Approximate values from a learned model for known or invented materials (not calculations):

With ML-r2SCAN+rVV10, we obtain for tetragonal CdBeO2 (space group I-42d) a B0 of 165 GPa.